A fitted model's guesses.

[ML-r2SCAN with hybrid band edges] a-P0.8Al0.2O2.3/Si3Ge insulator-semiconductor interface (remark: a learned potential made the glass; this method failed a lab check): E_c(P0.8Al0.2O2.3) - E_c(Si3Ge) = 3.90 eV
[ML-DD-RSH-CAM] trigonal SiO2 (silicon(IV) oxide) [P3221, #154], Sn-on-Si substitution (Sn(Si)) (remark: further charges may be stable): (0/-) defect level above the top of the valence band = 8.39 eV
[ML-r²SCAN] V3Pt gate electrode on a-HfSiO4 (remark: a learned potential made the glass): unrelaxed interfacial separation energy per unit area = 1.90 J/m²
[ML-r²SCAN] Hf-B-Si metallic glass (20 at.% B and 11 at.% Si, balance Hf) (remark: a learned potential made the glass): energy of formation = -0.29 eV per atom
[ML-r2SCAN+rVV10] tetragonal CdAl2Te4 [I-42m, #121]: isotopically pure average lattice thermal conductivity at 300 K (r2SCAN, BTE) = 4.9 W/(m·K)
[ML-r2SCAN+rVV10] In2S5 in bilayer form (remark: this method failed a lab check): energy per unit area required to separate the layers = 0.380 J/m²
[ML-r²SCAN] TiRh3 on InAlP2(110): interfacial energy = -0.07 J/m²
[ML-r2SCAN+rVV10 with HSE06 band edges] monolayer PtSe2 on RuAl(110) (remark: this method failed a lab check): n-type SBH = 1.11 eV
[ML-r²SCAN] TaHfMo4 [Cmmm]: ΔE_f = -0.14 eV per atom
[ML-r²SCAN] triclinic VZnC [P1, #1], (1 0 0) surface: electron work function = 4.29 eV
[ML-r²SCAN] tetragonal ScIr4Ba8 [I4/mmm, #139]: elastic shear modulus = 10.0 GPa
[ML-r2SCAN+rVV10] tetragonal Mo5Si3(100)/tetragonal AgAlSe2(103) interface (remark: this method failed a lab check): work per unit area to separate the interface into two free surfaces = 2.15 J/m²
[ML-HSE] rhombohedral C10H12O4S [R32, #155]: estimated VBM–CBM gap = 5.06 eV
[ML-r2SCAN+rVV10 with HSE06 band edges] PdTe2/1L GeS contact (remark: this method failed a lab check): n-type SBH = 1.44 eV
[ML-r²SCAN] AuW on amorphous SiO2 (remark: a learned potential made the glass; this method failed a lab check): WF_eff = 4.42 eV
[ML-r2SCANh] monoclinic Ca2Si2AsP3 [C2, #5]: electronic contribution to the dielectric constant = 8.2
[ML-r2SCAN+rVV10] tetragonal CsMnP [P4/nmm, #129] (remark: without LO-TO splitting): highest Γ-point phonon frequency = 288 cm⁻¹
[ML-HSE06 with spin–orbit coupling] Si0.0625Ge0.9375/Si0.40625Ge0.59375 interface, pseudomorphic on Ge(001) (remark: this method failed a lab check): E_c(Si0.40625Ge0.59375) - E_c(Si0.0625Ge0.9375) = -0.26 eV
[ML-GGA-PBEsol] orthorhombic Mg2HfSn6 [Cmmm, #65]: room-temperature resistivity = 23.4 μΩ cm
[ML-r2SCAN+rVV10] amorphous Si19Ge17Te22Se42 (remark: a learned potential made the glass): Young's modulus of elasticity = 16.6 GPa
[ML-r²SCAN] monoclinic La6MgCo2 [C2/m, #12]: plasma frequency ω_p = 2.46 eV
[ML-r2SCAN+rVV10] La6H10F18O2 [P-1]: electron effective mass = 16.3 m0
[ML-r²SCAN] LiZn2Cu3 [P63/mmc]: ΔE_f = -0.10 eV per atom
[ML-r2SCAN+rVV10] tetragonal AlSiGeTe4Pb [I4/mmm, #139], (1 1 2) surface, from the bulk band edges: VBM depth below vacuum = 4.65 eV
[ML-HSE] trigonal PbFeSbO6 [P312, #149]: estimated VBM–CBM gap = 1.91 eV
[ML-r²SCAN] monoclinic Y2Ru2Si2B [C2/m, #12]: plasma frequency ω_p = 3.19 eV
[ML-r²SCAN] trigonal SrPtSO6 [P312, #149]: isotopically pure average lattice thermal conductivity at 300 K (r2SCAN, BTE) = 10.0 W/(m·K)
[ML-r²SCAN] trigonal MgWSiO6 [P312, #149], (11-22) surface: VBM depth below vacuum = 7.77 eV
[ML-r²SCAN] rhombohedral Li3Be2B3O8 [R-3c, #167] (remark: without LO-TO splitting): highest Γ-point phonon frequency = 1433 cm⁻¹
[ML-r2SCAN+rVV10] monolayer Bi2Te3 on Zn(0001): unrelaxed separation energy per unit area = 0.45 J/m²
[ML-r2SCAN+rVV10] amorphous Ag72Si17Zn11 oxide (remark: a learned potential made the glass): energy of formation = -1.27 eV per atom
[ML-HSE] cubic CsPuP2S7 [P-43n, #218]: electronic contribution to the dielectric constant = 4.25